# Predictions of a model fitted to DFT for materials that may not exist

Compound; Symmetry; Theory; Work function [eV]
PtZn (211) surface; P4/mmm; ML-PBEsol; 4.69
Nb5Te2 (110) surface; I4/mmm; ML-r²SCAN+rVV10; 4.07